Compound; Space group; Case; Functional; Remark; Result
Zr8C2N3; C2/m; -; ML-r2SCAN; -; Drude plasma frequency calculated with r2SCAN 2.7 eV
X2 oxyorthosilicate-type Y2SiO5(001) covered by Ta(110); -; -; ML-r2SCAN+rVV10; this method failed a lab check; work of separation 1.5 J/m^2
Sc3RbGeS7; P63; (10-10) slab; ML-r2SCAN; -; IP 5.3 eV
Ba16ZnPt7O24; Amm2; -; ML-HSE06; -; predicted E_gap 1.6 eV